Machine-learning estimates, not calculations

surrogate HSE predicts that a beryllium–zinc defect pair (Be_i–Zn_Ge) in Ge has a pairing energy (Fermi energy at the valence band edge, > 0 is attractive) of 1.58 eV. surrogate HSE predicts that a nickel–gallium defect pair (Ni_Si–Ga_O) in Si2N2O (Cmc21, orthorhombic) has a pairing energy ((Ga_O-Ni_Si)⁵⁻ from Ga_O³⁻ + Ni_Si²⁻, > 0 is attractive) of -1.43 eV. ML-HSE gives C on Si's site next to interstitial Mn in diamond cubic Si (Fd-3m) a pairing energy ((C_Si-Mn_i)⁺ from C_Si⁰ + Mn_i⁺, > 0 is attractive) of 0.07 eV. surrogate HSE gives S on O's site next to Zr on Si's site in HfSiO4 (I41/amd) a pairing energy (Fermi energy at mid-gap, > 0 is attractive) of 0.23 eV. ML-HSE gives a tellurium–scandium defect pair (Te_O–Sc_Mg) in MgO a pairing energy (Fermi energy at the valence band edge, > 0 is attractive) of -1.39 eV. estimated HSE predicts that a fluorine–silver defect pair (F_As–Ag_Ga) in GaAs has a pairing energy (Fermi energy at the conduction band edge, > 0 is attractive) of 0.99 eV. ML-predicted HSE gives a nickel–vacancy defect pair (Ni_i–V_O) in ZnO a pairing energy (neutral defects, > 0 is attractive) of 0.53 eV. ML-predicted HSE predicts that a manganese–arsenic defect pair (Mn_i–As_N) in AlN has a pairing energy ((As_N-Mn_i)⁰ from As_N⁰ + Mn_i⁰, > 0 is attractive) of 0.34 eV. ML-estimated HSE gives a chlorine–barium defect pair (Cl_O–Ba_Zr) in monoclinic ZrO2 (P21/c, monoclinic) a pairing energy ((Ba_Zr-Cl_O)²⁻ from Ba_Zr²⁻ + Cl_O⁰, > 0 is attractive) of 0.89 eV. ML-HSE predicts that a nitrogen–nitrogen defect pair (N_O–N_O) in o-HfO2 (Pca21, orthorhombic) has a pairing energy (neutral defects, > 0 is attractive) of 1.35 eV. ML-HSE gives a niobium–iron defect pair (Nb_Sn–Fe_Sn) in rutile SnO2 a pairing energy (Fermi energy at the conduction band edge, > 0 is attractive) of 0.23 eV. ML-HSE gives a fluorine–boron defect pair (F_C–B_C) in 4H-SiC (P63mc, hexagonal) a pairing energy (neutral defects, > 0 is attractive) of 3.26 eV. surrogate HSE predicts that a germanium–beryllium defect pair (Ge_Al–Be_Al) in AlAs has a pairing energy (neutral defects, > 0 is attractive) of 2.45 eV. ML-predicted HSE predicts that a chromium–selenium defect pair (Cr_i–Se_S) in molybdenite (MoS2) (P63/mmc, hexagonal) has a pairing energy (neutral defects, > 0 is attractive) of 0.01 eV. estimated HSE predicts that a lutetium–carbon defect pair (Lu_La–C_La) in hexagonal La2O3 has a pairing energy ((C_La-Lu_La)⁵⁻ from C_La⁵⁻ + Lu_La⁰, > 0 is attractive) of 0.3 eV. surrogate HSE predicts that a copper–silicon defect pair (Cu_i–Si_C) in cubic diamond (C) has a pairing energy ((Si_C-Cu_i)⁺ from Si_C⁰ + Cu_i⁺, > 0 is attractive) of 0.09 eV. estimated HSE predicts that interstitial N next to interstitial O in alpha-quartz SiO2 (P3221) has a pairing energy (Fermi energy at the conduction band edge, > 0 is attractive) of -1.15 eV. ML-HSE gives Ba on Ga's site next to a vacancy of O in InGaZnO4 (P2/m) (an ordered alloy) a pairing energy ((Ba_Ga-V_O)²⁺ from Ba_Ga⁰ + V_O²⁺, > 0 is attractive) of 1.19 eV. ML-predicted HSE predicts that a zirconium–barium defect pair (Zr_Al–Ba_Al) in rhombohedral AlLaO3 (R-3c, rhombohedral) has a pairing energy (neutral defects, > 0 is attractive) of 4.32 eV. surrogate HSE predicts that a nitrogen–lithium defect pair (N_O–Li_Zr) in ZrHfO4 (Pc, monoclinic) (an ordered alloy) has a pairing energy ((Li_Zr-N_O)⁺ from Li_Zr⁻ + N_O²⁺, > 0 is attractive) of 3.75 eV. estimated HSE predicts that a tantalum–aluminum defect pair (Ta_Ga–Al_Ga) in GaP has a pairing energy ((Al_Ga-Ta_Ga)⁻ from Al_Ga⁰ + Ta_Ga⁻, > 0 is attractive) of 0.05 eV. ML-predicted HSE predicts that a tungsten–carbon defect pair (W_Ga–C_O) in β-Ga2O3 has a pairing energy ((C_O-W_Ga)⁺ from C_O⁰ + W_Ga⁺, > 0 is attractive) of 1.15 eV. surrogate HSE gives an yttrium–carbon defect pair (Y_Ti–C_Ti) in anatase TiO2 a pairing energy ((C_Ti-Y_Ti)⁻ from C_Ti⁰ + Y_Ti⁻, > 0 is attractive) of 0.51 eV. surrogate HSE predicts that an oxygen–aluminum defect pair (O_N–Al_Si) in β-Si3N4 (P63/m, hexagonal) has a pairing energy (Fermi energy at mid-gap, > 0 is attractive) of 1.3 eV.